Note: every value here is a machine-learned estimate of the named method's result; none was calculated or measured. Some random noise has been added.

Checked the ML-r2SCAN relaxed separation work (lower of the values for leaving the impurity on the film or on the substrate) for a layer of La(111) on a substrate of anti-rutile-type Ti2N(101) with Cl at a dose of 2.6e14 cm^-2 sandwiched between them (remark: not checked against measurements) and got 1.67 J/m².
The pair binding energy obtained with ML-HSE06 for the Al interstitial as a nearest neighbour of the Fe_i defect in germanium (remark: all defects neutral) is about 1.38 eV.
When the P3NV cluster in Ge (Fd-3m) (remark: all defects neutral) is treated with ML-HSE06, the total vacancy-dopant binding energy is about 5.74 eV.
When germanium containing the B interstitial attached to a vacancy with three Zn on neighbouring lattice sites is treated with ML-HSE06, the interstitial binding energy (relative to the existing neutral cluster and a distant neutral interstitial, positive if bound) is about 3.3 eV.
Note that the ML-r2SCAN+rVV10 relaxed work of separation (cost per unit area of detaching the film, with the impurity on the more favourable face) for the W(110)/ZrO2(101) (tetragonal zirconia structure) junction incorporating 13.2 N atoms per square nanometre (remark: this method failed a lab check: a work of adhesion's change between two substrates) is 1.39 J/m².
With the ML-HSE06 functional, the capture energy (drop in energy on adding one neutral interstitial to the neutral cluster) for Na at an interstitial site held at the vacancy-dopant cluster N2V in silicon works out to 3.6 eV.
Method: ML-r2SCAN; property: relaxed adhesion energy (work per area to split the interface, minimized over which surface keeps the impurity); structure: Si3N4(10-10) (β-silicon nitride structure) covered first with S at a dose of 6.3e14 cm^-2 and then with RuAl(110) (remark: not checked against measurements); value: 0.21 J/m2.
The predicted interfacial work of separation for a film of Tl(0001) on rhombohedral MoB2-type MoB2(01-12) with an amount of Cl equivalent to 1.33 ML at the interface (remark: not checked against measurements), using ML-r2SCAN, is about 1.1 J/m².
For the Ni5Ga3/Si(111) interface with one F atom in an interstitial position (remark: an idealized interface), the ML-r2SCAN interfacial dopant segregation energy is -2.25 eV.
